* Ti₀.₅₅Si₀.₃₂Y₀.₁₃O₁.₉₄ glass: ML-DFT (r2SCAN) (remark: a learned potential made the glass) estimated gap with tail states 3.07 eV
* amorphous Si66Al34 oxynitride with 22% N: ML-hybrid DFT (HSE06) (remark: a learned potential made the glass) estimated gap with tail states 4.81 eV
* amorphous Si85Ta13Sr2 oxynitride with 35% N: ML-hybrid DFT (HSE06) (remark: a learned potential made the glass) estimated gap with tail states 3.41 eV
* silicon scandium oxynitride glass (Si₀.₇₇Sc₀.₂₃O₁.₆₄₁N₀.₁₆₂): ML-hybrid DFT (HSE06) (remark: a learned potential made the glass) estimated gap with tail states 4.87 eV
* Mg₀.₉₅Y₀.₀₃Sc₀.₀₂O₁.₀₃ glass: ML-hybrid DFT (HSE06) (remark: a learned potential made the glass) estimated gap with tail states 4.30 eV
* amorphous As34S17Ga49: ML-hybrid DFT (HSE06) (remark: a learned potential made the glass) estimated gap without tail states 2.06 eV
* amorphous Si74Ta18Ti8 oxide: ML-DFT (r2SCAN) (remark: a learned potential made the glass) estimated gap with tail states 3.89 eV
* silicon titanium strontium oxynitride glass (Si₀.₅₁Ti₀.₄₃Sr₀.₀₆O₀.₉₇N₀.₆₄₇): ML-DFT (r2SCAN) (remark: a learned potential made the glass) estimated gap with tail states 2.02 eV
* amorphous Ge49Ga26Se25: ML-r²SCAN+D3 (remark: a learned potential made the glass) estimated gap without tail states 1.51 eV
* amorphous Ge23Sb26Se51: ML-r²SCAN+D3 (remark: a learned potential made the glass) estimated gap without tail states 1.35 eV
* Sc₀.₃₈Si₀.₃₅La₀.₂₇O₁.₆₈ glass: ML-hybrid DFT (HSE06) (remark: a learned potential made the glass) estimated gap with tail states 5.57 eV
* silicon tantalum oxynitride glass (Si₀.₇Ta₀.₃O₁.₇₈₅N₀.₂₄₃): ML-DFT (r2SCAN) (remark: a learned potential made the glass) estimated gap with tail states 2.91 eV
* silicon magnesium oxynitride glass (Si₀.₅₇Mg₀.₄₃O₀.₈₀₁N₀.₅₁₂): ML-hybrid DFT (HSE06) (remark: a learned potential made the glass) estimated gap with tail states 4.12 eV
* amorphous Si54Sr46 oxynitride with 17% N: ML-hybrid DFT (HSE06) (remark: a learned potential made the glass) estimated gap with tail states 4.26 eV
* amorphous Sb56Al44 oxynitride with 17% N: ML-DFT (r2SCAN) (remark: a learned potential made the glass) estimated gap with tail states 2.39 eV
* Al₀.₅Y₀.₄Si₀.₁O₁.₅₅ glass: ML-DFT (r2SCAN) (remark: a learned potential made the glass) estimated gap with tail states 4.33 eV
* Te₀.₅₅As₀.₃₃Se₀.₀₇Ge₀.₀₅ glass: ML-r²SCAN+D3 (remark: a learned potential made the glass) estimated gap without tail states 1.05 eV
* amorphous As28Ga9Si6S57: ML-hybrid DFT (HSE06) (remark: a learned potential made the glass) estimated gap without tail states 2.54 eV
* Se₀.₅Ge₀.₂₈Ga₀.₁₄As₀.₀₈ glass: ML-r²SCAN+D3 (remark: a learned potential made the glass) estimated gap without tail states 1.60 eV
* Ge₀.₄Te₀.₂₄Si₀.₂₁S₀.₁₁Sb₀.₀₄ glass: ML-r²SCAN+D3 (remark: a learned potential made the glass) estimated gap without tail states 1.19 eV
* Se-S glass (40 at.% S, balance Se): ML-r²SCAN+D3 (remark: a learned potential made the glass) estimated gap without tail states 1.93 eV
* amorphous Ga63Sr37 oxide: ML-DFT (r2SCAN) (remark: a learned potential made the glass) estimated gap with tail states 3.35 eV
* Ti₀.₅₁Si₀.₄₉Ox glass: ML-DFT (r2SCAN) (remark: a learned potential made the glass) estimated gap with tail states 3.14 eV
* Sb₀.₇₆As₀.₂₄ glass: ML-r²SCAN+D3 (remark: a learned potential made the glass) estimated gap without tail states 1.05 eV